Estimates, from a fitted model

For each compound: ML-estimated stiffness coefficient C12 [gigapascals]; ML-estimated Vickers hardness [gigapascals]; ML-estimated Debye temperature [kelvin]; ML-estimated Young modulus [gigapascals]; ML-estimated volume per atom [Å³]
Al0.68Sn0.12Co6.32W0.88 (Pm-3m) | 171 4.76 439 250 11.7
GdOs1.46Fe1.54 | 118 7.3 268 172 16.2
Hf0.8Y0.2O1.909 | 114 12.7 464 243 12.0
barium monochloride (Fm-3m, No. 225) | 10.3 0.82 182 37.7 33
Cs3GdCl6 | 9.3 0.72 148 19.8 38
Y2VF2 | 48.6 4.85 358 114 17.3
Ti0.78V0.22 | 94 2.86 284 89 16.7
Hf0.04Zr0.96 | 69 1.60 274 99 23
Al0.8Co6.32W0.264Nb0.616 | 150 6.3 432 236 11.9
Ag2F7 | 20.1 1.82 215 30.2 13.7
C2Mo5Sn | 157 7.3 412 272 13.5
Sr3CaNb2O9 | 87 7.4 464 177 13.9
TmN2 | 95 15.8 425 265 11.3
Pr2Mo2O7 | 102 9.8 464 182 12.9
Al0.99Fe0.01 | 57 1.24 447 86 16.6
Ti0.9Ta0.1 | 89 2.97 299 100 17.6
aluminum monosulfide | 31.4 2.46 323 53 21
CeCuIn5 | 33.3 2.25 216 86 24
HfZrMo2S10 | 21.9 2.40 235 43.9 24
KBICl3 | 7.3 0.76 138 11.4 30
Zr0.09Ni0.91 | 134 4.22 421 217 11.8
YbSi2 | 39.1 4.46 355 127 18.3
FeMnO2 | 117 4.62 457 134 10.8
magnesium metastannate | 128 8.0 565 228 11.1